Surrogate-model predictions for possibly hypothetical materials.

Calculations on amorphous P43Nb22Si22Hf13 oxynitride with 61% N with ML-r2SCAN+rVV10 (remark: a learned potential made the glass) yield a per-atom formation energy of -1.70 eV/atom.
With ML-r2SCAN+rVV10, we obtain for amorphous Hf–Si–O–N (34 at.% Hf, 1.4 at.% Si, 52.3 at.% O and 12.3 at.% N) (remark: a learned potential made the glass) a per-atom formation energy of -3.29 eV/atom.
With ML-r2SCAN+rVV10, we obtain for amorphous Si57Te28Se15 (remark: a learned potential made the glass) a per-atom formation energy of 0.00 eV/atom.
Calculations on amorphous B95Co5 oxynitride with 34% N with ML-r2SCAN+rVV10 (remark: a learned potential made the glass) yield a per-atom formation energy of -1.90 eV/atom.
Calculations on amorphous Si–Na–Ge–Al–O (17.5 at.% Si, 13.8 at.% Na, 6.5 at.% Ge, 2.9 at.% Al and 59.3 at.% O) with ML-r2SCAN+rVV10 (remark: a learned potential made the glass) yield a per-atom formation energy of -2.60 eV/atom.
With ML-r2SCAN+rVV10, we obtain for amorphous Zn–Si–Ga–O (27.9 at.% Zn, 9.6 at.% Si, 6.1 at.% Ga and 56.3 at.% O) (remark: a learned potential made the glass) a per-atom formation energy of -2.03 eV/atom.
With ML-r2SCAN+rVV10, we obtain for amorphous Ti71Si16La13 oxide (remark: a learned potential made the glass) a per-atom formation energy of -3.33 eV/atom.
Calculations on amorphous Ga–Ge–Si–Zr–O (11.6 at.% Ga, 10.6 at.% Ge, 6.7 at.% Si, 6.3 at.% Zr and 64.7 at.% O) with ML-r2SCAN+rVV10 (remark: a learned potential made the glass) yield a per-atom formation energy of -2.37 eV/atom.
With ML-r2SCAN+rVV10, we obtain for amorphous Si–Al–O–N (23.2 at.% Si, 14.2 at.% Al, 51.9 at.% O and 10.6 at.% N) (remark: a learned potential made the glass) a per-atom formation energy of -2.66 eV/atom.
Calculations on amorphous Al₄H (mass density 1.882 g cm⁻³) with ML-r2SCAN+rVV10 (remark: a learned potential made the glass) yield a per-atom formation energy of 0.05 eV/atom.
With ML-r2SCAN, we obtain for Co-Fe-B-Zr glass (29 at.% Fe, 9 at.% B and 8 at.% Zr, balance Co) (remark: a learned potential made the glass) a per-atom formation energy of 0.01 eV/atom.
Calculations on amorphous In–Sn–O (29.9 at.% In, 8.4 at.% Sn and 61.7 at.% O) with ML-r2SCAN+rVV10 (remark: a learned potential made the glass) yield a per-atom formation energy of -1.77 eV/atom.
Calculations on amorphous Si–B–Li–Al–O (22.8 at.% Si, 7.9 at.% B, 4.9 at.% Li, 1.9 at.% Al and 62.6 at.% O) with ML-r2SCAN+rVV10 (remark: a learned potential made the glass) yield a per-atom formation energy of -2.85 eV/atom.
With ML-r2SCAN+rVV10, we obtain for amorphous Sn–Al–Ge–O (22.1 at.% Sn, 10.9 at.% Al, 2.1 at.% Ge and 64.9 at.% O) (remark: a learned potential made the glass) a per-atom formation energy of -2.13 eV/atom.
With ML-r2SCAN+rVV10, we obtain for amorphous Ge34Mg30B21Si15 oxide (remark: a learned potential made the glass) a per-atom formation energy of -2.39 eV/atom.
With ML-r2SCAN+rVV10, we obtain for amorphous Al60Mg40 oxide (remark: a learned potential made the glass) a per-atom formation energy of -3.13 eV/atom.
Calculations on amorphous Hf83B13N4 with ML-r2SCAN (remark: a learned potential made the glass) yield a per-atom formation energy of -0.14 eV/atom.
With ML-r2SCAN+rVV10, we obtain for amorphous Zr–La–Y–Ta–O (14.4 at.% Zr, 9.5 at.% La, 6 at.% Y, 5.3 at.% Ta and 65 at.% O) (remark: a learned potential made the glass) a per-atom formation energy of -3.66 eV/atom.
With ML-r2SCAN+rVV10, we obtain for amorphous Al–B–P–O (18.4 at.% Al, 12.7 at.% B, 6.4 at.% P and 62.5 at.% O) (remark: a learned potential made the glass) a per-atom formation energy of -2.82 eV/atom.
Calculations on amorphous WFeZrP (atomic ratio W:Fe:Zr:P = 52:21:10:17) with ML-r2SCAN (remark: a learned potential made the glass) yield a per-atom formation energy of 0.03 eV/atom.
With ML-r2SCAN+rVV10, we obtain for amorphous In–Ga–W–O (20.6 at.% In, 12.8 at.% Ga, 4.1 at.% W and 62.5 at.% O) (remark: a learned potential made the glass) a per-atom formation energy of -1.92 eV/atom.
Calculations on amorphous InAsSe (atomic ratio In:As:Se = 46:32:22) with ML-r2SCAN+rVV10 (remark: a learned potential made the glass) yield a per-atom formation energy of -0.32 eV/atom.
With ML-r2SCAN, we obtain for amorphous CuAs (atomic ratio Cu:As = 62:38) (remark: a learned potential made the glass) a per-atom formation energy of 0.13 eV/atom.
With ML-r2SCAN+rVV10, we obtain for amorphous Zr–Si–O–N (25.6 at.% Zr, 13.8 at.% Si, 24.2 at.% O and 36.4 at.% N) (remark: a learned potential made the glass) a per-atom formation energy of -2.20 eV/atom.
Calculations on amorphous GeSeS (atomic ratio Ge:Se:S = 25:63:12) with ML-r2SCAN+rVV10 (remark: a learned potential made the glass) yield a per-atom formation energy of -0.15 eV/atom.
Calculations on amorphous Hf–Ta–Si–O–N (18.6 at.% Hf, 9.8 at.% Ta, 6.7 at.% Si, 44.1 at.% O and 20.8 at.% N) with ML-r2SCAN+rVV10 (remark: a learned potential made the glass) yield a per-atom formation energy of -2.72 eV/atom.
Calculations on amorphous InGeS (atomic ratio In:Ge:S = 2:75:23) with ML-r2SCAN+rVV10 (remark: a learned potential made the glass) yield a per-atom formation energy of 0.03 eV/atom.
Calculations on amorphous Zr–Ge–Al–O (14 at.% Zr, 11.5 at.% Ge, 9.4 at.% Al and 65.1 at.% O) with ML-r2SCAN+rVV10 (remark: a learned potential made the glass) yield a per-atom formation energy of -2.88 eV/atom.
Calculations on amorphous Al58Ti20Si18Mo4 oxide with ML-r2SCAN+rVV10 (remark: a learned potential made the glass) yield a per-atom formation energy of -3.14 eV/atom.
Calculations on amorphous Al–Zr–Hf–O (17.8 at.% Al, 12.3 at.% Zr, 6.2 at.% Hf and 63.7 at.% O) with ML-r2SCAN+rVV10 (remark: a learned potential made the glass) yield a per-atom formation energy of -3.48 eV/atom.
With ML-r2SCAN+rVV10, we obtain for amorphous GeAsTe (atomic ratio Ge:As:Te = 57:10:33) (remark: a learned potential made the glass) a per-atom formation energy of 0.11 eV/atom.
With ML-r2SCAN+rVV10, we obtain for amorphous TeSe (atomic ratio Te:Se = 61:39) (remark: a learned potential made the glass) a per-atom formation energy of 0.10 eV/atom.